Estimates for ideal, clean interfaces

Crystal  Method  Remark  W_sep [J/m^2]
Pm-3m ThTe(111) on P63/mmc Ti2GaC(0001)  ML-predicted r²SCAN+rVV10  -  2.7
YSi₂(001) [I4₁/amd] on top of GaN(10-10) [P6₃mc]  ML-predicted r²SCAN+rVV10  this method failed a lab check: work of separation  1.9
Im-3m W(110) on C2/c V2Se9(110)  ML-predicted r²SCAN+rVV10  this method failed a lab check: work of separation  3
CoPt(101) [P4/mmm] on top of Cu(110) [Fm-3m]  ML-predicted r²SCAN+rVV10  -  3.2